Estimates from a network trained on simulations for known or invented materials (not calculations).

Crystal  Space group  Case  Functional  Remark  (0/-) thermodynamic transition level above the valence band edge [eV]
CaGeO3  #221  germanium antisite on the calcium site (Ge_Ca)  ML-HSE06  further charges may be stable  3.4
MoSi2N4  #146  aluminum at the silicon position (Al_Si)  ML-HSE06  further charges may be stable  0.4
InGa3O6  #33  magnesium at the indium position (Mg_In)  ML-r²SCAN with HSE06 band edges  further charges may be stable  1.4
Ba3ScBi3  #12  lithium at the bismuth position (Li_Bi)  ML-r²SCAN with HSE06 band edges  further charges may be stable  0.8
ZnSnF6  #148  aluminum at the tin position (Al_Sn)  ML-r²SCAN with HSE06 band edges  further charges may be stable  2.6
ScInO3  R-3  Fe on In's site  ML-r²SCAN with HSE06 band edges  further charges may be stable  3.9
GeS2  #142  aluminum at the germanium position (Al_Ge)  ML-HSE06  further charges may be stable  0.7
In2S3  Cc  Ge on In's site  ML-HSE06  further charges may be stable  1.8
Ba2BiInSe5  Cmc21  Sb on Se's site  ML-r²SCAN+rVV10 with HSE06 band edges  further charges may be stable  0.7
Cu2CdSnTeSe3  #8  aluminum at the tin position (Al_Sn)  ML-HSE06  further charges may be stable  0.0
trigonal Rb2GeF6  -  interstitial fluorine (F_i)  ML-r²SCAN with HSE06 band edges  further charges may be stable  3.9
CdZn4Te4S  #44  indium at the cadmium position (In_Cd)  ML-DD-RSH-CAM  further charges may be stable  2.1
Mg2CdSe3  #9  nitrogen at the selenium position (N_Se)  ML-r²SCAN+rVV10 with HSE06 band edges  further charges may be stable  0.6
K2ZrSi3O9  #176  fluorine at the oxygen position (F_O)  ML-DD-RSH-CAM  further charges may be stable  8.1
CuZn2AlTe4  #121  nitrogen at the tellurium position (N_Te)  ML-r²SCAN+rVV10 with HSE06 band edges  further charges may be stable  0.0
Ag3AsS4  Pmn21  Ge on As's site  ML-HSE06  further charges may be stable  0.1
Ac3Y4ScSe12  #19  actinium antisite on the selenium site (Ac_Se)  ML-DD-RSH-CAM  further charges may be stable  2.1
Mg2Ge  #225  ruthenium at the magnesium position (Ru_Mg)  ML-HSE06  further charges may be stable  0.4
Na2MnSnS4  #5  hydrogen at an interstitial site (H_i)  ML-r²SCAN+rVV10 with HSE06 band edges  further charges may be stable  1.8
Ce1 Er3 S6  P2₁/m, no. 11  Ru dopant on a Ce site  ML-HSE06  further charges may be stable; 4f levels left out  1.0
ZnCN2  I-42d  Al on Zn's site  ML-DD-RSH-CAM  further charges may be stable  5.2
rhombohedral Gd6UO12  -  magnesium at the gadolinium position (Mg_Gd)  ML-r²SCAN with HSE06 band edges  further charges may be stable  1.1
AgCrZrS4  #3  fluorine at the sulfur position (F_S)  ML-r²SCAN with HSE06 band edges  further charges may be stable  1.6
MoSeS  #160  tantalum at the molybdenum position (Ta_Mo)  ML-HSE06  further charges may be stable  0.1
Cs2Rb3Cd5I15  #62  selenium at the iodine position (Se_I)  ML-HSE06  further charges may be stable  1.1
SrSi7N10  #7  lithium at the strontium position (Li_Sr)  ML-r²SCAN with HSE06 band edges  further charges may be stable  1.1
FeSi4Sb4  #136  tungsten at the antimony position (W_Sb)  ML-HSE06  further charges may be stable  0.7
BaMg2Sb2  #164  lithium at the magnesium position (Li_Mg)  ML-r²SCAN+rVV10 with HSE06 band edges  further charges may be stable  0.0
Ra3WN4  #41  vacant nitrogen site (Va_N)  ML-r²SCAN with HSE06 band edges  further charges may be stable  2.6
ZnAlAsSe  #160  silicon at the arsenic position (Si_As)  ML-DD-RSH-CAM  further charges may be stable  0.6
AgGa2AsSe2  #119  nitrogen at the selenium position (N_Se)  ML-r²SCAN+rVV10 with HSE06 band edges  further charges may be stable  0.3
Cu2MgSiTeSe3  #8  arsenic at the tellurium position (As_Te)  ML-r²SCAN with HSE06 band edges  further charges may be stable  0.4